Estimates for ideal, clean interfaces

ML-r²SCAN+rVV10 run on TaSb2 (20-1) on an AgScO2 (01-12) substrate (remark: this method failed a lab check: work of separation) finished: work of separation = 0.7 J/m²
ML-r²SCAN+rVV10 run on CoGe2 (110) on a ScGe (010) substrate finished: work of separation = 2.5 J/m²
ML-r²SCAN+rVV10 run on P63/mmc Hf(0001) on R-3m RbSmS2(0001) (remark: this method failed a lab check: work of separation) finished: work of separation = 0.3 J/m²
ML-r²SCAN+rVV10 run on CuAl (10-1) on a ZrPtGe (101) substrate finished: work of separation = 3.2 J/m²
ML-r²SCAN+rVV10 run on WN (0001) on a Ni3P (101) substrate finished: work of separation = 5 J/m²
ML-r²SCAN+rVV10 run on Fm-3m Li2Te(110) on Fm-3m ZrO2(110) finished: work of separation = 1 J/m²
ML-r²SCAN+rVV10 run on SrTiN2 (001) on a GaSb (100) substrate finished: work of separation = 0.9 J/m²
ML-r²SCAN+rVV10 run on Ru4Si3 (001) on a rhombohedral InSe (0001) substrate (remark: this method failed a lab check: work of separation) finished: work of separation = 0.7 J/m²
ML-r²SCAN+rVV10 run on NiMnSb (110) on a Cr3C2 (101) substrate finished: work of separation = 3.1 J/m²
ML-r²SCAN+rVV10 run on Zr3Te (110) on a GaAs (110) substrate (remark: this method failed a lab check: work of separation) finished: work of separation = 3.3 J/m²
ML-r²SCAN+rVV10 run on Mo (111) on a Zr5Te4 (100) substrate finished: work of separation = 2.4 J/m²
ML-r²SCAN+rVV10 run on Fddd TiSi2(111) on I41/amd Sn(101) finished: work of separation = 1.4 J/m²
ML-r²SCAN+rVV10 run on NbAs2 (001) on a TlBr (110) substrate (remark: this method failed a lab check: work of separation) finished: work of separation = 1.1 J/m²
ML-r²SCAN+rVV10 run on P-3m1 NiTe2(0001) on P63/mmc Hf(10-10) finished: work of separation = 2.5 J/m²
ML-r²SCAN+rVV10 run on hexagonal Co (0001) on a PtSn2 (110) substrate finished: work of separation = 2.6 J/m²
ML-r²SCAN+rVV10 run on CoAl (110)/SnO2-terminated BaSnO3 (001) interface (remark: this method failed a lab check: a work of adhesion's change between two substrates) finished: work of separation = 2.1 J/m²